compound; symmetry; functional; ρλ along the most favorable axis [×10⁻¹⁶ Ω m²]
NiMn2; P4/nmm; ML-r2SCAN meta-GGA; 11.6
orthorhombic BaAu2Pd5; Immm, orthorhombic; ML-r2SCAN meta-GGA; 14.6
orthorhombic C3MgRh3; Cmcm, orthorhombic; ML-r2SCAN meta-GGA; 13.5
orthorhombic Pd8Sn2P; Pbca, orthorhombic; ML-r2SCAN meta-GGA; 16.6
MoAlB4; Cmcm; ML-r2SCAN meta-GGA; 10.6
tetragonal PdRuZn; I4mm, tetragonal; ML-r2SCAN meta-GGA; 9.0
monoclinic Ni6IrCr2; C2/m, monoclinic; ML-r2SCAN meta-GGA; 11.0
Ti4AgAlN2; P-6m2; ML-r2SCAN meta-GGA; 15.2
tetragonal Sc5Rh4Sn; P4/mmm, tetragonal; ML-r2SCAN meta-GGA; 18.9
rhombohedral YHf3AlSn3Pt8; R3c, rhombohedral; ML-r2SCAN meta-GGA; 26.9
rhombohedral Sr2YAl9; R-3m, rhombohedral; ML-r2SCAN meta-GGA; 17.7
LiMnAlCo; P1; ML-r2SCAN meta-GGA; 21.4
monoclinic Mo3Al8; C2/m, monoclinic; ML-r2SCAN meta-GGA; 268
orthorhombic Cr4AlC2As; Cmmm, orthorhombic; ML-r2SCAN meta-GGA; 19.3
orthorhombic Ba2Mg; Fddd, orthorhombic; ML-r2SCAN meta-GGA; 30.0
trigonal LaYPt2Ga2; P-3m1, trigonal; ML-r2SCAN meta-GGA; 11.6
AuNiZn; I4mm; ML-r2SCAN meta-GGA; 8.3
Sr2HfPt4Ir3; Amm2; ML-r2SCAN meta-GGA; 15.1
rhombohedral Ag3Mo3Si2; R32, rhombohedral; ML-r2SCAN meta-GGA; 18.1
monoclinic Ca6RhPd3; P21/c, monoclinic; ML-r2SCAN meta-GGA; 29.5
orthorhombic BaCaAl2; Pnma, orthorhombic; ML-r2SCAN meta-GGA; 79
Ca3La4Zn2; C2/m; ML-r2SCAN meta-GGA; 28.0
hexagonal MgAg2In; P63/mmc, hexagonal; ML-r2SCAN meta-GGA; 12.3
monoclinic Zr3V9Ge10; Cm, monoclinic; ML-r2SCAN meta-GGA; 29.2